Machine-learning estimates, not calculations

estimated HSE06 hybrid DFT predicts that an Ag_Si-Be_C pair in 4H-silicon carbide has an association energy (positive if bound) for Ag_Si²⁻ + Be_C²⁻ ⇌ (Ag_Si-Be_C)⁴⁻ of -1.24 eV.
ML-HSE06 hybrid DFT predicts that a Be_Hf-V_O pair in monoclinic hafnia has an association energy (positive if bound) for neutral defects of 7.14 eV.
estimated HSE06 hybrid DFT predicts that a F_N-Be_i pair in wurtzite gallium nitride has an association energy (positive if bound) for F_N⁰ + Be_i²⁺ ⇌ (F_N-Be_i)²⁺ of 0.7 eV.
surrogate HSE06 hybrid DFT predicts that Fe on Al's site next to Sb on Al's site in θ-Al2O3 (space group C2/m) has an association energy (positive if bound) for Fe_Al⁰ + Sb_Al⁺ ⇌ (Fe_Al-Sb_Al)⁺ of 0.98 eV.